# Properties predicted by machine learning for known or invented materials (not first-principles results)

ML-r²SCAN+rVV10 predicts that Pt(001) on MoN(10−11) (δ-MoN structure) (remark: this method failed a lab check) has a work of separation of 4.01 J m-2.

ML-r²SCAN+rVV10 gives Mo (110) on Y-ended YB₂ (0001) (aluminium diboride type) (remark: this method failed a lab check) a work of separation of 3.42 J m-2.